Machine-learning estimates, not calculations

Ta(i) with charge +2 in SiC (4H) was studied in ML-predicted r2SCAN, where its migration barrier equals 2.46 eV.